Properties predicted by machine learning for possibly hypothetical materials (not simulated directly).

| compound | functional | remark | predicted optical band gap (Tauc) [eV] |
|---|---|---|---|
| a-(B2O3)0.31(SiO2)0.621(Al2O3)0.069 | ML-r2SCAN with HSE06's shift | a learned potential made the glass; this method failed a lab check | 7.8 |
| amorphous Si58B28Hf14 oxide | ML-r2SCAN with HSE06's shift | a learned potential made the glass; this method failed a lab check | 6.6 |